# Approximate values from a learned model for known or invented materials (not calculations)

With ML-r2SCAN, we obtain for Ni₃₉Pt₆Si₁₀Y₂ (space group P-4, no. 81) a lowest principal unscreened plasma frequency of 2.01 eV.